{"compound": "SrTa2O6", "space_group": "Pnma", "system": "O migration by the vacancy mechanism, charge: -2, path: the easiest", "method": "ML-r²SCAN on a learned potential's paths", "migration barrier [eV]": 0.9}
{"compound": "cubic LaSb(100) deposited on kesterite Cu₂ZnGeTe₄(001)", "method": "ML-r²SCAN+rVV10 with HSE06 band edges", "remark": "this method failed a lab check", "electron barrier [eV]": 0.1}
{"compound": "Ca₇LuTaPd₈", "space_group": "Pm-3m", "system": "diffusion of interstitial Lu, path: the easiest", "method": "ML-r²SCAN on a learned potential's paths", "migration barrier [eV]": 0.7}
{"compound": "P6/mmm NbAu2(10-11) on I4/m Ga2Te5(101)", "method": "ML-r²SCAN+rVV10", "remark": "this method failed a lab check", "work of separation [J/m²]": 1.6}
{"compound": "MgCu₂Sn", "space_group": "Fm-3m", "method": "ML-r2SCAN meta-GGA", "shear modulus [GPa]": 30}
{"compound": "BaPd₅Al₂", "space_group": "Immm", "method": "ML-r2SCAN meta-GGA", "shear modulus [GPa]": 40}
{"compound": "melt-quenched amorphous Si₀.₆₈Mg₀.₃₂O₁.₆₈", "method": "an ML model of a learned potential", "density [g/cm³]": 2.4}
{"compound": "TlSrSb₃Si₂O₁₃", "space_group": "P-31m", "method": "ML-r2SCAN meta-GGA", "energy of formation [eV/atom]": -2.1}
{"compound": "Li4Ga10Ag6Te5S15", "space_group": "P-1", "method": "ML-r²SCAN+rVV10", "mean lattice thermal conductivity with one isotope of each element at 300 K by the Boltzmann equation in r2SCAN [W/(m K)]": 0.8}
{"compound": "BaSiSe2S", "space_group": "Pnma", "system": "Pd on Si's site", "method": "ML-r²SCAN+rVV10 with HSE06 band edges", "remark": "further charges may be stable", "transition level above valence band (0/-1) [eV]": 1.4}
{"compound": "MgNi₂SnPt₂O₉", "space_group": "P-1", "method": "ML-PBE0", "static permittivity": 10}
{"compound": "GdB6 on Ge(111)", "method": "ML-r²SCAN with HSE06 band edges", "remark": "this method failed a lab check; 4f levels left out", "electron barrier [eV]": 0.5}